CaCuSn4 (space group P21/m) / ML-r²SCAN / imaginary part of the interband dielectric function at 0.75 eV 85
As2 O7 Se3 Zn6 (space group I4cm, no. 108) / ML-r²SCAN + spin-orbit coupling / valence-band spin splitting Δ_v 0.12 meV
C₁₅H₆CuN₇S (space group Pmn2₁, no. 31) / ML-r²SCAN / non-SOC r2SCAN band gap 0.88 eV
Ag1 Rb1 Se3 Th1 (space group Cmcm, no. 63) / ML-r²SCAN+rVV10 shifted to the HSE06 gap / birefringence (λ = 589 nm) 0.236
Co3 Cu4 Mg12 Pt1 Sc12 (space group R3̄m, no. 166) / ML-r²SCAN / imaginary part of the interband dielectric function at 1 eV 37.1
Co3 Si1 Y2 (space group P6₃/mmc, no. 194) / ML-r²SCAN / imaginary dielectric function ε_2(633 nm) 23.8
Ba2 Mn1 O8 Pt2 (space group P2₁/c, no. 14) / ML-r²SCAN+U / Debye temperature 313 K
Al5 Sb3 Se3 (space group Pmm2, no. 25), neutral Se-site vacancy / ML-r²SCAN / ΔM_tot per vacancy 0.002 μB
As1 B1 O3 Se1 (space group R3, no. 146) / ML-r²SCAN+rVV10 / mass per unit volume 3.42 g/cm3
P1 S1 (space group P2₁2₁2₁, no. 19) / ML-r²SCAN+rVV10 shifted to the HSE06 gap / refractive index at a wavelength of 589 nm 2.65
Al1 Ni5 Rh6 Sn5 Zr3 (space group P6₃/mmc, no. 194) / ML-r²SCAN / ratio of bulk modulus to shear modulus 2.47
Ir5 Pd4 Y2 (space group Fmmm, no. 69) / ML-r²SCAN / root-mean-square Fermi velocity 3.60 ×10⁵ m/s